Surrogate-model predictions

surrogate r2SCAN+rVV10 run on Pbam Ti9Se2(010) on Cmcm ZrSi(001) finished: ideal work of separation = 2.32 J/m2
surrogate r2SCAN+rVV10 run on Al₂O₃(0001) (R-3c) on top of GeO₂(10-11) (P3₁21) finished: ideal work of separation = 1.64 J/m2
surrogate r2SCAN+rVV10 run on PbS(110) (Fm-3m) on top of AgLaOS(102) (P4/nmm) finished: ideal work of separation = 0.75 J/m2
surrogate r2SCAN+rVV10 run on Im-3m V(111) on Fm-3m VN(100) finished: ideal work of separation = 3.8 J/m2
surrogate r2SCAN+rVV10 run on Al3Sc(111) on B-ended TiB2(0001) (aluminium diboride structure) (remark: this method has passed no lab check, and failed one on pairs that react) finished: ideal work of separation = 3.86 J/m2
surrogate r2SCAN+rVV10 run on Nb₃Pt(110) (Pm-3n) on top of CsBr(110) (Pm-3m) (remark: this method failed a lab check: work of separation) finished: ideal work of separation = 0.89 J/m2
surrogate r2SCAN+rVV10 run on MoO₂(001) (P4₂/mnm) on top of Sr₄P₂O(001) (I4/mmm) (remark: this method failed a lab check: work of separation) finished: ideal work of separation = 1.93 J/m2
surrogate r2SCAN+rVV10 run on GeTe(110) (Fm-3m) on top of LaScO₃(100) (Pnma) finished: ideal work of separation = 0.96 J/m2